Estimates for ideal, clean interfaces

formula, method, remark, result
hexagonal silver aluminate (10-10) with a trigonal silver subfluoride (01-11) overlayer, ML-estimated r2SCAN+rVV10, this method failed a lab check: work of separation, work of interfacial separation 1.11 J/m²
cubic strontium zirconate (110) with a tetragonal chromium dioxide (110) overlayer, ML-estimated r2SCAN+rVV10, this method failed a lab check: work of separation, work of interfacial separation 1.23 J/m²
hexagonal rhodium monotelluride (10-11) with a cubic praseodymium dihydride (111) overlayer, ML-estimated r2SCAN+rVV10, -, work of interfacial separation 2.12 J/m²
trigonal silica(10-10) with a cubic potassium(110) overlayer, ML-estimated r2SCAN+rVV10, this method failed a lab check: work of separation, work of interfacial separation 1.86 J/m²
cubic calcium sulfide (100) with a tetragonal Ba3In2O6(001) overlayer, ML-estimated r2SCAN+rVV10, -, work of interfacial separation 1.26 J/m²
trigonal strontium metaantimonate (11-20) with a hexagonal beryllium oxide (10-10) overlayer, ML-estimated r2SCAN+rVV10, -, work of interfacial separation 1.1 J/m²
rhombohedral diyttrium carbide (0001) with an orthorhombic YGe(001) overlayer, ML-estimated r2SCAN+rVV10, -, work of interfacial separation 1.73 J/m²
nickel(001)/Li-terminated lithium aluminate (101) (γ-LiAlO2 structure) interface, ML-estimated r2SCAN+rVV10, this method failed a lab check: a work of adhesion's change between two substrates, work of separation (WoS) 0.96 J/m²
tetragonal Hf2Ge(112) with a tetragonal ruthenium dioxide (101) overlayer, ML-estimated r2SCAN+rVV10, -, work of interfacial separation 5.07 J/m²
thallium(0001)/cobalt disilicide (111) (fluorite structure) interface, ML-estimated r2SCAN+rVV10, "this method has passed no lab check, and failed one on pairs that react", work of separation (WoS) 1.5 J/m²
hexagonal lutetium(0001) with a cubic palladium diantimonide (110) overlayer, ML-estimated r2SCAN+rVV10, -, work of interfacial separation 3.06 J/m²
orthorhombic titanium monoboride (001) with a cubic YAg(111) overlayer, ML-estimated r2SCAN+rVV10, -, work of interfacial separation 2.9 J/m²